crystal & space group & system & theory & remark & result \\
\hline
orthorhombic CsHo$_{2}$Se & Cmcm, orthorhombic & - & ML-HSE06 & 4f levels left out & estimated band gap 0.00 eV \\
Hg0.375Cd0.625Se0.625Te0.375/CdTe on CdTe(001) & - & - & ML-HSE06+SOC & this method failed a lab check & electron barrier from Hg$_{0.375}$Cd$_{0.625}$Se$_{0.625}$Te$_{0.375}$ into CdTe 0.88 eV \\
orthorhombic CuPtS$_{3}$Y & P2$_{1}$2$_{1}$2$_{1}$, orthorhombic & Pb-on-Y substitution & ML-r²SCAN with HSE06 band edges & further charges may be stable & (0/-1) defect level above the top of the valence band 0.15 eV \\
rhombohedral F$_{6}$PdZn & R$\bar{3}$, rhombohedral & (10$\bar{1}$1)-oriented surface, from the bulk band edges & ML-r2SCAN & - & ionization potential (IP) 9.99 eV \\
amorphous In$_{18}$Te$_{56}$S$_{26}$ & - & - & ML-r²SCAN+rVV10 & a learned potential made the glass & mass density (ρ) 5.25 g/cm3 \\
tetragonal Al$_{11}$GePt$_{5}$Zr$_{4}$ & P4mm, tetragonal & - & ML-r2SCAN & - & plasma frequency ω$_{p}$ 3.29 eV \\
Ca2Si & P-62m & (0001) surface & ML-r2SCAN & - & γ$_{surf}$ 0.77 J m⁻² \\
R$\bar{3}$m BaTiF$_{6}$ (11$\bar{2}$0) with a P6$_{3}$/mmc Mo$_{2}$GaC (0001) overlayer & - & - & ML-r²SCAN+rVV10 with HSE06 band edges & this method failed a lab check & Schottky barrier height for electrons 0.51 eV \\